Surrogate-model predictions

- hexagonal Tm(10-11)/monoclinic Ni3Sn4(100) interface: ML-estimated r2SCAN+rVV10 work of interfacial separation 3.4 J m-2
- tetragonal CuAu(110)/orthorhombic antiperovskite Sr3SiO(100) interface: ML-estimated r2SCAN+rVV10 (remark: this method failed a lab check: work of separation) work of interfacial separation 1.7 J m-2
- cubic Co2MnSi(110)/monoclinic Pt6Si5(001) interface: ML-estimated r2SCAN+rVV10 work of interfacial separation 3.5 J m-2
- P4/mmm CuAu(001) on Fm-3m Au(111): ML-estimated r2SCAN+rVV10 work of interfacial separation 3 J m-2
- hexagonal Ti2GaC(0001)/α-Mg3Sb2(10-11) interface: ML-estimated r2SCAN+rVV10 (remark: this method failed a lab check: work of separation) work of interfacial separation 2.5 J m-2
- AuCu3-type TmIn3(111)/6H SiC(0001)B interface: ML-estimated r2SCAN+rVV10 (remark: this method failed a lab check: work of separation) work of interfacial separation 3.2 J m-2
- Pm-3m TiIr3(111) on Pm-3m ScRh3(111): ML-estimated r2SCAN+rVV10 work of interfacial separation 5.4 J m-2
- cubic TiRu(111)/rhombohedral Sb2Te3(0001) interface: ML-estimated r2SCAN+rVV10 (remark: this method failed a lab check: work of separation) work of interfacial separation 2.7 J m-2
- hexagonal Hf5Ge3(0001)/MoSi2-type TaNi2(110) interface: ML-estimated r2SCAN+rVV10 work of interfacial separation 4.1 J m-2
- I4/mcm Pt3Ge(101) on Fd-3m LaPt2(111): ML-estimated r2SCAN+rVV10 work of interfacial separation 3.7 J m-2
- α-Al(110)/orthorhombic LaInO3(110) interface: ML-estimated r2SCAN+rVV10 (remark: this method failed a lab check: work of separation) work of interfacial separation 1.7 J m-2
- Fm-3m Pt(110) on P6/mmm ThIr5(10-10): ML-estimated r2SCAN+rVV10 work of interfacial separation 4.6 J m-2